Machine-learning estimates for real and hypothetical materials (not simulated directly)

Calculations on the W-terminated CuAl2-structured W₂B(001)–Al(111) interface with ML-r2SCAN+rVV10 (remark: this method failed a lab check) yield a work of separation of 4.16 J m⁻². Calculations on CoLaSi (P2₁/c) with ML-r²SCAN yield an intraband plasma frequency of 1.59 eV.